ML estimates for known or invented materials (not first-principles results).

Formula  Symmetry  System  Method  Result
Li in Au at 600 K  -  -  ML-r2SCAN  free energy of segregation to grain boundaries -0.1 eV
monoclinic C3H2K2O5  P21/c  -  ML-r2SCAN+rVV10  shear modulus 13 GPa
triclinic ClF7GeNbZn  P-1  -  ML-r2SCAN  static dielectric constant 11
Ca6Co5O15  C2  -  ML-r2SCAN+U  predicted band gap 1.4 eV
PrRhS3  R-3  (21-34) surface  ML-r2SCAN+rVV10  surface energy 0.9 J/m2
BaLa2Te3  P-3m1  -  ML-r2SCAN  phonon-limited resistivity at 300 K 48 μΩ cm
Rb2Cd2MgAs  P4mm  -  ML-HSE06  predicted band gap 0.0 eV
cubic AuLaSnZn  F-43m  -  ML-r2SCAN  shear modulus 16 GPa